Sc2Sr3Si3 (Cmce) by ML-r2SCAN meta-GGA → atomic volume 28.0 Å^3/atom
Al4Ti2Hf3 (C2/m) by ML-r2SCAN meta-GGA → atomic volume 18.1 Å^3/atom